Update: Si2In ML-estimated enthalpy of formation is 0.08 eV/atom.